Calculated results with some random noise added

Formula, Symmetry, Case, Method, Remark, "Binding energy of the complex ((Ba_Hf-Nb_Hf)⁺ formed from Ba_Hf⁰ + Nb_Hf⁺, positive = bound) [eV]"
monoclinic hafnia, #14, Nb incorporated on the Hf sublattice adjacent to Ba incorporated on the Hf sublattice (NbHf–BaHf), approximate DFT-HSE06, the host may rearrange around Ba_Hf–Nb_Hf(+1); the host may rearrange around Ba_Hf(0), 0.19